Estimates, from a fitted model

For each compound: ML-estimated band gap [eV]; ML-estimated Debye temperature Θ_D [kelvins]; ML-estimated bulk modulus B [GPa]
K1.05Tl0.2Bi7.25Pb3.5Se15: 0.49, 165, 41
Na2Zn0.8Cu0.2Sn2S6: 2.4, 219, 27
Sn0.96Ge0.04Fe2S5: 0.78, 285, 48
BaTl1.4Cu0.6SnS4: 1.9, 195, 32
Ca2Co2Se2O3: 1.1, 290, 72
ordered Ca0.25Ba0.75O2 (P4_2/m): 4.0, 341, 80
Pnma HgCl1.98F0.02: 4.3, 116, 17
Cs2CuPb2Br8: 2.0, 107, 13